Approximate values from a learned model

crystal & symmetry & theory & result \\
\hline
Zn5PdY6 & Immm, No. 71 & ML-DFT (r2SCAN) & plasma frequency 3.41 eV \\
GaAg14Mg & Amm2, No. 38 & ML-DFT (r2SCAN) & plasma frequency 6.68 eV \\
CoAs2 & Pa-3, No. 205 & an ML model of the bands' velocities (r2SCAN, with PBEsol's spin-orbit correction) & plasma energy in r2SCAN 2.67 eV \\
La6C2NF3 & C2/m, No. 12 & ML-DFT (r2SCAN) & plasma frequency 3.59 eV \\
Sn2Ti6ON & C2/m, No. 12 & ML-DFT (r2SCAN) & plasma frequency 2.40 eV \\
SnPd6Ba2P & R-3m, No. 166 & ML-DFT (r2SCAN) & plasma frequency 2.78 eV \\
PdCaSb & P-1, No. 2 & ML-DFT (r2SCAN) & plasma frequency 2.64 eV \\
Sn2Ni8Sb & Immm, No. 71 & ML-DFT (r2SCAN) & plasma frequency 4.01 eV \\
UCo6Ge6 & P6/mmm & ML-DFT (r2SCAN) & plasma frequency 2.51 eV \\
Ti5Ta5Ca6Sr9O35 & Imm2, No. 44 & ML-r2SCAN+U & plasma frequency 1.80 eV \\
Zr8V21Fe7 & Pmm2 & ML-DFT (r2SCAN) & plasma frequency 1.96 eV \\
Fe2PdTi5 & I4/mmm, No. 139 & ML-DFT (r2SCAN) & plasma frequency 3.47 eV \\
Ga5Mn & I4/mcm, No. 140 & ML-DFT (r2SCAN) & plasma frequency 3.64 eV \\
La3Y3Ge16Rh6 & I-4, No. 82 & ML-DFT (r2SCAN) & plasma frequency 2.27 eV \\
L21 InMnPd2 & - & ML-DFT (r2SCAN) & plasma frequency 7.13 eV \\
ZnZr2N & Cmcm, No. 63 & ML-DFT (r2SCAN) & plasma frequency 3.20 eV \\
Y10Ti9Nb2Pd6Rh3 & Pc & ML-DFT (r2SCAN) & plasma frequency 1.76 eV \\
RbHf2TiN4 & R3m & ML-DFT (r2SCAN) & plasma frequency 3.19 eV \\
Zr2TcIn & P4/mmm & ML-DFT (r2SCAN) & plasma frequency 3.12 eV \\
Pd2Cu8Co6Mn9La5 & Amm2, No. 38 & ML-DFT (r2SCAN) & plasma frequency 1.94 eV \\
Ni6Co5Zr4Se5 & P4/nmm, No. 129 & ML-DFT (r2SCAN) & plasma frequency 2.04 eV \\
Sc5Si3Ge2Ir10 & P-3m1 & ML-DFT (r2SCAN) & plasma frequency 3.68 eV \\
Ga6Mn2Mo3 & Pmmn, No. 59 & ML-DFT (r2SCAN) & plasma frequency 2.33 eV \\
Y6Rh5Pd & Cmmm & ML-DFT (r2SCAN) & plasma frequency 4.48 eV \\